# Properties predicted by machine learning for known or invented materials (not first-principles results)

At the ML-r²SCAN level, SrGd2BeO5 (space group Pnma) shows a vibrational free energy F$_{vib}$ at T = 200 K of 49.6 meV per atom.